Machine-learning estimates:

We ran ML-r2SCAN meta-GGA on ZnMg₄Se₅ [P2₁] and found that its estimated band gap is 3.06 eV.
We ran ML-r2SCAN+U on Cu₄Si₂RuO₁₀ [Pmma] and found that its conduction-band effective mass is 6.4 m₀.
We ran ML-r2SCAN meta-GGA on the dilute limit of Ca doping in Ti [P6₃/mmc] and found that its impurity solution energy relative to its pure element is 2.17 eV.
We ran ML-HSE06 hybrid DFT on W(Sb) in MgPa₂Rh₃Sb₃ [Cc] (remark: further charges may be stable) and found that its (0/−) CTL above the VBM is 0.42 eV.